Surrogate-model predictions

{"formula": "ThRh3 (111) [Pm-3m] on a RuP2 (001) [Pnnm] substrate", "xc": "ML-r2SCAN+rVV10", "remark": "this method failed a lab check: work of separation", "work of separation W_sep [J m-2]": 3.94}
{"formula": "W (110) [Im-3m] on a BaTiSi3O9 (0001) [P-6c2] substrate", "xc": "ML-r2SCAN+rVV10", "remark": "this method failed a lab check: work of separation", "work of separation W_sep [J m-2]": 1.97}
{"formula": "WC (10-10) [P-6m2] on an Ag2SO4 (111) [Fddd] substrate", "xc": "ML-r2SCAN+rVV10", "remark": "this method failed a lab check: work of separation", "work of separation W_sep [J m-2]": 1.26}
{"formula": "interface between Al (111) and NbB (111)", "xc": "ML-r2SCAN+rVV10", "remark": "this method has passed no lab check, and failed one on pairs that react", "work of separation W_sep [J m-2]": 3.26}
{"formula": "InSb (100) [F-43m] on a SrCN2 (01-12) [R-3m] substrate", "xc": "ML-r2SCAN+rVV10", "work of separation W_sep [J m-2]": 0.38}
{"formula": "AgAuF4 (112) [I4/mcm] on an InSe (0001) [P-6m2] substrate", "xc": "ML-r2SCAN+rVV10", "work of separation W_sep [J m-2]": 0.3}
{"formula": "ZrIr3 (100) [Pm-3m] on a TlBiS2 (10-11) [R-3m] substrate", "xc": "ML-r2SCAN+rVV10", "remark": "this method failed a lab check: work of separation", "work of separation W_sep [J m-2]": 2.48}
{"formula": "Ir3Ge7 (100) [Im-3m] on a Sn (100) [I4_1/amd] substrate", "xc": "ML-r2SCAN+rVV10", "work of separation W_sep [J m-2]": 1.54}
{"formula": "interface between RuAl (110) and Y2SiO5 (001)", "xc": "ML-r2SCAN+rVV10", "remark": "this method failed a lab check: a work of adhesion's change between two substrates", "work of separation W_sep [J m-2]": 1.15}
{"formula": "interface between Cu (001) and LaScO3 (001)", "xc": "ML-r2SCAN+rVV10", "remark": "this method failed a lab check: a work of adhesion's change between two substrates", "work of separation W_sep [J m-2]": 1.25}
{"formula": "R-3m NaHF2(01-12) on Pm-3m CsPbF3(110)", "xc": "ML-r2SCAN+rVV10", "work of separation W_sep [J m-2]": 0.4}
{"formula": "Fd-3m MgCu2(100) on P41212 SiO2(001)", "xc": "ML-r2SCAN+rVV10", "remark": "this method failed a lab check: work of separation", "work of separation W_sep [J m-2]": 2.99}